Machine-learning estimates, not calculations

Task: estimate the ML-HSE06 result for a complex of substitutional Fe on the Zr sublattice and Si in place of one Zr atom in monoclinic ZrO2 (remark: shallow levels aren't counted).
Answer: transition level for -1/-2 relative to the VBM 3.27 eV

Q: What does estimated HSE06 give for the F_O-Mg_Ge complex in α-quartz GeO2 (P3121) (remark: shallow levels aren't counted)?
A: The location of ε(+1/0) above the valence band edge is 1.83 eV.

Task: estimate the ML-predicted HSE06 result for one Co atom in an interstitial position and Si at an interstitial site on neighbouring sites in Si-I (remark: shallow levels aren't counted).
Answer: transition level for 0/-1 relative to the VBM 0.95 eV

Q: What does ML-predicted HSE06 give for the first-neighbour pair formed by the Na-on-Ti substitution and Al occupying one Ti site in anatase TiO2 (I41/amd) (remark: shallow levels aren't counted)?
A: The transition level above valence band (-2/-4) is 1.76 eV.

Q: What does ML-HSE06 give for a nearest-neighbor pair of interstitial cobalt and lanthanum replacing a gallium atom in zinc-blende GaP (remark: shallow levels aren't counted)?
A: The transition level for +1/0 relative to the VBM is 1.87 eV.

Task: estimate the ML-HSE06 result for one Cl atom in place of a host C atom adjacent to the Mn_C substitutional defect in 4H-SiC (remark: shallow levels aren't counted).
Answer: transition level above valence band (-1/-2) 3.09 eV

Task: estimate the ML-HSE06 result for Te on O's site next to interstitial Li in o-HfO2 (Pca21) (remark: shallow levels aren't counted).
Answer: thermodynamic charge transition level (+3/+1) from the valence band 1.82 eV

Task: estimate the surrogate HSE06 result for Ca at a site normally held by Sn in the first coordination shell of Ga occupying one O site in rutile SnO2 (P42/mnm) (remark: shallow levels aren't counted).
Answer: ε(+3/+1) above the valence band maximum 1.6 eV

Task: estimate the ML-predicted HSE06 result for one Cr atom in an interstitial position with Li at a site normally held by Mg as its nearest neighbour in B1 MgO (remark: shallow levels aren't counted).
Answer: thermodynamic +1/0 level above the valence band 3.68 eV

Q: What does estimated HSE06 give for Ca substituting for Ga next to Mg on the Ga site in zinc-blende GaAs (F-43m) (remark: shallow levels aren't counted)?
A: The transition level above valence band (-1/-2) is 0.32 eV.

Task: estimate the ML-predicted HSE06 result for Hf at a site normally held by Cd immediately neighbouring the V_Te defect in zinc-blende CdTe (remark: shallow levels aren't counted).
Answer: transition level above valence band (+4/+2) 0.32 eV

Q: What does surrogate HSE06 give for the nearest-neighbour pair of the Mo_Y substitutional defect and substitutional Zr on the Y site in cubic Y2O3 (Ia-3) (remark: shallow levels aren't counted)?
A: The energy of the -1/-2 transition above the valence band top is 5.42 eV.

Task: estimate the surrogate HSE06 result for the Na-on-Al substitution next to the Al vacancy in zinc-blende AlAs (remark: shallow levels aren't counted).
Answer: transition level for +1/0 relative to the VBM 0.19 eV

Q: What does surrogate HSE06 give for a complex of substitutional barium on the hafnium sublattice and substitutional fluorine on the oxygen sublattice in HfZrO4 (Pc) (an ordered alloy) (remark: shallow levels aren't counted)?
A: The (+2/+1) level measured from the valence band maximum is 0.61 eV.

Q: What does ML-estimated HSE06 give for a nearest-neighbor pair of a N atom at an interstitial site and Sn substituting for In in crystalline InGaZnO4, with Ga and Zn ordered in rows (remark: shallow levels aren't counted)?
A: The transition level above valence band (+2/+1) is 1.3 eV.

Task: estimate the ML-predicted HSE06 result for substitutional Mn on the Zn site with the Cl_S substitutional defect as its nearest neighbour in zinc-blende ZnS (F-43m) (remark: shallow levels aren't counted).
Answer: transition level for +2/+1 relative to the VBM 0.02 eV

Task: estimate the ML-predicted HSE06 result for one Fe atom in an interstitial position in the first coordination shell of substitutional Ti on the Ga site in monoclinic Ga2O3 (remark: shallow levels aren't counted).
Answer: ε(+3/+2) above the valence band maximum 1.73 eV

Task: estimate the estimated HSE06 result for a nearest-neighbor pair of interstitial O and substitutional Li on the Al sublattice in alpha-Al2O3 (remark: shallow levels aren't counted).
Answer: (+2/+1) level measured from the valence band maximum 0.44 eV

Q: What does estimated HSE06 give for Ag at a Zn site paired with Mo substituting for Zn in wurtzite ZnO (remark: shallow levels aren't counted)?
A: The transition level for +3/+2 relative to the VBM is 0.15 eV.

Task: estimate the ML-predicted HSE06 result for Na at an interstitial site in the first coordination shell of the P_O substitutional defect in bixbyite In2O3 (remark: shallow levels aren't counted).
Answer: +4/+2 level, VBM-referenced 1.34 eV

Q: What does ML-predicted HSE06 give for the nearest-neighbour pair of Ti on the W sublattice and substitutional P on the W site in bulk 2H-WS2 (remark: shallow levels aren't counted)?
A: The -1/-2 thermodynamic level (from VBM) is 0.74 eV.

Q: What does ML-estimated HSE06 give for the Ge_B-V_N complex in cubic BN (remark: shallow levels aren't counted)?
A: The 0/-1 level, VBM-referenced is 4.57 eV.

Q: What does estimated HSE06 give for Sb at an In site next to a Na interstitial in zinc-blende InP (remark: shallow levels aren't counted)?
A: The ε(+2/+1) referenced to the valence band edge is 1.11 eV.

Task: estimate the estimated HSE06 result for Ta on the Al sublattice and Li substituting for Al on neighbouring sites in wurtzite AlN (remark: shallow levels aren't counted).
Answer: -1/-2 charge-state transition energy above the VBM 5.42 eV

Task: estimate the estimated HSE06 result for a complex of B on the Si site and a missing Si atom in α-quartz SiO2 (remark: shallow levels aren't counted).
Answer: transition level for 0/-1 relative to the VBM 2.63 eV

Q: What does estimated HSE06 give for Mg on Mo's site next to Re on Mo's site in 2H-MoS2 (P63/mmc) (remark: shallow levels aren't counted)?
A: The transition level above valence band (0/-1) is 0.18 eV.

Q: What does ML-estimated HSE06 give for La at a Si site next to a Na atom occupying a Si site in beta-Si3N4 (P63/m) (remark: shallow levels aren't counted)?
A: The ε(-2/-3) − E_V is 2.89 eV.

Task: estimate the estimated HSE06 result for Be substituting for C adjacent to a single N interstitial in diamond (remark: shallow levels aren't counted).
Answer: thermodynamic charge transition level (+2/+1) from the valence band 0.55 eV

Task: estimate the ML-HSE06 result for Cl occupying one O site adjacent to Ge at a site normally held by Sc in cubic Sc2O3 (Ia-3) (remark: shallow levels aren't counted).
Answer: -3/-4 level, VBM-referenced 5.69 eV

Q: What does ML-HSE06 give for the O interstitial next to the C_O substitutional defect in wurtzite BeO (remark: shallow levels aren't counted)?
A: The E(-1/-2) − E_VBM is 4.95 eV.

Q: What does ML-HSE06 give for a missing nitrogen atom paired with a lithium interstitial in wurtzite GaN (remark: shallow levels aren't counted)?
A: The E(+1/0) − E_VBM is 2.41 eV.